Approximate values from a learned model for known or invented materials.

film of TiTe2(0001) (P-3m1) on BeO(10-10) (P63mc) by ML-r²SCAN+rVV10 with HSE06 band edges (remark: this method failed a lab check) → electron barrier 5.58 eV
film of Au(111) (Fm-3m) on CaLa2O4(001) (Pnma) by ML-r²SCAN+rVV10 with HSE06 band edges (remark: this method failed a lab check) → electron barrier 2.61 eV
I41/amd WB(001) on P-3m1 La2O3(0001) by ML-r²SCAN+rVV10 with HSE06 band edges (remark: this method failed a lab check) → electron barrier 2.17 eV
film of Ag(100) (Fm-3m) on GeO2(110) (P42/mnm) by ML-r²SCAN+rVV10 with HSE06 band edges (remark: this method failed a lab check) → electron barrier 0.26 eV
film of MoSi2(101) (I4/mmm) on AgInS2(103) (I-42d) by ML-r²SCAN+rVV10 with HSE06 band edges (remark: this method failed a lab check) → electron barrier 0.12 eV
film of HfRu(110) (Pm-3m) on LiBr(100) (Fm-3m) by ML-r²SCAN+rVV10 with HSE06 band edges (remark: this method failed a lab check) → electron barrier 2.16 eV
film of MnPt(001) (P4/mmm) on RuAs2(101) (Pnnm) by ML-r²SCAN+rVV10 with HSE06 band edges (remark: this method failed a lab check) → electron barrier 0.42 eV
film of TaSe3(10-1) (P21/m) on WS2(0001) (P63/mmc) by ML-r²SCAN+rVV10 with HSE06 band edges (remark: this method failed a lab check) → electron barrier 1.12 eV
film of Sb2Te(0001) (P-3m1) on AgInTe2(110) (I-42d) by ML-r²SCAN+rVV10 with HSE06 band edges (remark: this method failed a lab check) → electron barrier 0.23 eV
film of PtSe2(0001) (P-3m1) on Bi12GeO20(110) (I23) by ML-r²SCAN+rVV10 with HSE06 band edges (remark: this method failed a lab check) → electron barrier 1.97 eV
film of TiN(100) (Fm-3m) on GaSb(110) (F-43m) by ML-r²SCAN+rVV10 with HSE06 band edges (remark: this method failed a lab check) → electron barrier 0.67 eV
film of V2AlC(10-10) (P63/mmc) on ZnS(111)A (F-43m), lattice match 2 by ML-r²SCAN+rVV10 with HSE06 band edges (remark: this method failed a lab check) → electron barrier 1.32 eV
film of Pd(100) (Fm-3m) on Ge2Sb2Te5(0001) (P-3m1) by ML-r²SCAN+rVV10 with HSE06 band edges (remark: this method failed a lab check) → electron barrier 0.20 eV
film of VNi3(101) (I4/mmm) on MgS(100) (Fm-3m) by ML-r²SCAN+rVV10 with HSE06 band edges (remark: this method failed a lab check) → electron barrier 0.82 eV
film of Sb2Te(0001) (P-3m1) on NaI(100) (Fm-3m) by ML-r²SCAN+rVV10 with HSE06 band edges (remark: this method failed a lab check) → electron barrier 2.70 eV
film of PdCoO2(0001) (R-3m) on Cu2HgSiTe4(001) (I-42m) by ML-r²SCAN+rVV10 with HSE06 band edges (remark: this method failed a lab check) → electron barrier 0.28 eV